# Predictions of a model fitted to DFT (not calculations)

[ML-r²SCAN+rVV10] CuAl2O4 [No. 111]: formation energy = -2.54 eV atom⁻¹
[ML-r²SCAN] Ta8Cr [No. 148]: formation energy = 0.06 eV atom⁻¹
[ML-r²SCAN+rVV10] CsSnSb [Pnma]: formation energy = -0.41 eV atom⁻¹
[ML-r²SCAN+rVV10] SnVTe4 [No. 12]: formation energy = -0.28 eV atom⁻¹
[ML-r²SCAN] Ta4Sc2Ge5 [No. 72]: formation energy = -0.58 eV atom⁻¹
[ML-rev-vdW-DF2] ordered Al0.25Ga0.75Sb [No. 36]: formation energy = -0.10 eV atom⁻¹
[ML-HSE06] Na2Te2O5 [No. 15]: formation energy = -1.31 eV atom⁻¹
[ML-r²SCAN] ordered GaSe0.5S0.5 [No. 186]: formation energy = -0.72 eV atom⁻¹
[ML-r²SCAN+U+rVV10] MgCoCl4 [No. 10]: formation energy = -1.60 eV atom⁻¹
[ML-r²SCAN] Y3NS [No. 65]: formation energy = -1.61 eV atom⁻¹
[ML-r²SCAN] FrCs4Rb3B8H32 [R-3m]: formation energy = -0.40 eV atom⁻¹
[ML-HSE06] OsIrGe [No. 62]: formation energy = 0.03 eV atom⁻¹